At the ML-r2SCAN+rVV10 with HSE06 band edges level, a rock-salt KF (100)/monoclinic HfO<sub>2</sub> (110) heterostructure shows a valence band offset ΔE<sub>v</sub> (positive if lower in the substrate) of -3.04 eV.
At the ML-r2SCAN+rVV10 with HSE06 band edges level, a cubic MnS (100)/tetragonal Ag<sub>4</sub>SiO<sub>4</sub> (111) heterostructure shows a valence band offset ΔE<sub>v</sub> (positive if lower in the substrate) of 0.62 eV.
At the ML-r2SCAN+rVV10 with HSE06 band edges level, a tetragonal BaMoO<sub>4</sub> (101)/tetragonal InGaAs<sub>2</sub> (100) [zincblende (110)] heterostructure shows a valence band offset ΔE<sub>v</sub> (positive if lower in the substrate) of -3.37 eV.
According to ML-r2SCAN+rVV10 with HSE06 band edges, P63/mmc InSe(0001) on I-42d AgGaS2(101) has a valence band offset ΔE<sub>v</sub> (positive if lower in the substrate) of 0.20 eV.
At the ML-r2SCAN+rVV10 with HSE06 band edges level, a zircon-type HfSiO<sub>4</sub> (110)/CdSb-type ZnAs (100) heterostructure shows a valence band offset ΔE<sub>v</sub> (positive if lower in the substrate) of -4.39 eV.
At the ML-r2SCAN+rVV10 with HSE06 band edges level, I41/amd Mg2NF(001) on Fd-3m Ge(100), fit 3 shows a valence band offset ΔE<sub>v</sub> (positive if lower in the substrate) of -2.33 eV.
According to ML-r2SCAN+rVV10 with HSE06 band edges, an orthorhombic RuGa<sub>2</sub> (001)/cubic BaSe (100) heterostructure has a valence band offset ΔE<sub>v</sub> (positive if lower in the substrate) of 2.16 eV.
According to ML-r2SCAN+rVV10 with HSE06 band edges, a cubic BN (110)/rhombohedral MgTiO<sub>3</sub> (0001) heterostructure, lattice match 2 has a valence band offset ΔE<sub>v</sub> (positive if lower in the substrate) of -0.53 eV.
At the ML-r2SCAN+rVV10 with HSE06 band edges level, Pnma Rb2ZnCl4(001) on P42/mnm MgF2(100) shows a valence band offset ΔE<sub>v</sub> (positive if lower in the substrate) of 2.97 eV.
According to ML-r2SCAN+rVV10 with HSE06 band edges, I4/mmm SnF4(001) on Fm-3m BaO(100) has a valence band offset ΔE<sub>v</sub> (positive if lower in the substrate) of -4.62 eV.
At the ML-r2SCAN+rVV10 with HSE06 band edges level, Fd-3m Si(110) on Fd-3m Si(100) shows a valence band offset ΔE<sub>v</sub> (positive if lower in the substrate) of -0.06 eV.
At the ML-r2SCAN+rVV10 with HSE06 band edges level, an orthorhombic LaYO<sub>3</sub> (100)/rhombohedral ZnTiO<sub>3</sub> (10-14) heterostructure shows a valence band offset ΔE<sub>v</sub> (positive if lower in the substrate) of 0.34 eV.
According to ML-r2SCAN+rVV10 with HSE06 band edges, a tetragonal CuGaSe<sub>2</sub> (110)/β-Ba<sub>2</sub>TiO<sub>4</sub> (10-1) heterostructure has a valence band offset ΔE<sub>v</sub> (positive if lower in the substrate) of 2.74 eV.
According to ML-r2SCAN+rVV10 with HSE06 band edges, a cubic KCl (100)/kesterite Cu<sub>2</sub>ZnSnS<sub>4</sub> (100) heterostructure has a valence band offset ΔE<sub>v</sub> (positive if lower in the substrate) of -0.72 eV.
According to ML-r2SCAN+rVV10 with HSE06 band edges, a tetragonal Ca<sub>2</sub>ZnN<sub>2</sub> (001)/monoclinic As<sub>2</sub>Te<sub>3</sub> (100) heterostructure has a valence band offset ΔE<sub>v</sub> (positive if lower in the substrate) of 0.34 eV.
According to ML-r2SCAN+rVV10 with HSE06 band edges, a monoclinic GdNbO<sub>4</sub> (010)/rhombohedral Bi<sub>2</sub>Se<sub>3</sub> (0001) heterostructure (remark: 4f levels left out) has a valence band offset ΔE<sub>v</sub> (positive if lower in the substrate) of -2.44 eV.
At the ML-r2SCAN+rVV10 with HSE06 band edges level, a trirutile MgSb<sub>2</sub>O<sub>6</sub> (100)/cubic NaCl (110) heterostructure shows a valence band offset ΔE<sub>v</sub> (positive if lower in the substrate) of -0.11 eV.
According to ML-r2SCAN+rVV10 with HSE06 band edges, a half-Heusler TaRuSb (110)/orthorhombic GeSe (001) heterostructure has a valence band offset ΔE<sub>v</sub> (positive if lower in the substrate) of 0.01 eV.
At the ML-r2SCAN+rVV10 with HSE06 band edges level, a HfO<sub>2</sub> (010) (Pbca)/cubic GaP (100) heterostructure shows a valence band offset ΔE<sub>v</sub> (positive if lower in the substrate) of -3.59 eV.
According to ML-r2SCAN+rVV10 with HSE06 band edges, a tetragonal LaCuOSe (100)/orthorhombic Zn<sub>2</sub>SnO<sub>4</sub> (101) [spinel (111)] heterostructure has a valence band offset ΔE<sub>v</sub> (positive if lower in the substrate) of 2.27 eV.
At the ML-r2SCAN+rVV10 with HSE06 band edges level, a monoclinic Bi<sub>2</sub>O<sub>3</sub> (10-1)/orthorhombic Ca<sub>2</sub>SiO<sub>4</sub> (100) heterostructure shows a valence band offset ΔE<sub>v</sub> (positive if lower in the substrate) of 1.10 eV.
At the ML-r2SCAN+rVV10 with HSE06 band edges level, Pmn21 Ag3PS4(100) on P-3m1 Mg3Nb6O11(0001) shows a valence band offset ΔE<sub>v</sub> (positive if lower in the substrate) of -1.23 eV.
According to ML-r2SCAN+rVV10 with HSE06 band edges, a tetragonal Sr<sub>3</sub>Ti<sub>2</sub>O<sub>7</sub> (001)/orthorhombic Ag<sub>2</sub>BaSnS<sub>4</sub> (001) heterostructure has a valence band offset ΔE<sub>v</sub> (positive if lower in the substrate) of -0.83 eV.
At the ML-r2SCAN+rVV10 with HSE06 band edges level, Amm2 La4O4Se3(100) on P-3m1 CaMg2N2(10-11), fit 3 shows a valence band offset ΔE<sub>v</sub> (positive if lower in the substrate) of -0.82 eV.